Estimated by a model fitted to DFT

{"compound": "diamond cubic Si", "system": "Be_Si-Te_Si complex", "method": "ML-estimated HSE06", "binding energy (positive if they attract) (between neutral defects) [eV]": 3.84}
{"compound": "zinc-blende InP", "system": "nearest-neighbor pair of a V_In vacancy and La in place of one In atom", "method": "ML-HSE06", "complex binding energy with E_F at the valence band's top [eV]": 0.54}
{"compound": "α-quartz SiO2", "system": "Al on Si's site next to interstitial H", "method": "ML-HSE06", "binding energy when E_F lies at the valence band's top [eV]": 0.33}
{"compound": "monoclinic ZrO2", "system": "La_Zr-W_Zr complex", "method": "ML-estimated HSE06", "binding energy of the +1 complex [eV]": 0.67}
{"compound": "m-HfO2", "system": "complex of a W_Hf substitution and a Cr interstitial", "method": "ML-estimated HSE06", "defect-pair binding energy for W_Hf(-1) + Cr_i(-1) → W_Hf–Cr_i(-2) [eV]": 0.86}
{"compound": "C-type Sc2O3", "system": "nearest-neighbour pair of the Fe_Sc substitutional defect and Al at a site normally held by Sc", "method": "ML-HSE06", "defect-pair binding energy for Al_Sc(0) + Fe_Sc(-2) → Al_Sc–Fe_Sc(-2) [eV]": 0.2}
{"compound": "zinc-blende SiGe", "space_group": "F-43m", "system": "nearest-neighbor pair of substitutional P on the Ge sublattice and a N atom occupying a Ge site, an ordered alloy", "method": "ML-estimated HSE06", "binding energy for E_F pinned at the valence band's top [eV]": -0.21}
{"compound": "wurtzite AlN", "space_group": "P63mc", "system": "Zn on Al's site next to Zr on Al's site", "method": "estimated HSE06", "binding energy (positive if they attract) (Zn_Al(-1) + Zr_Al(0) → Zn_Al–Zr_Al(-1)) [eV]": 0.18}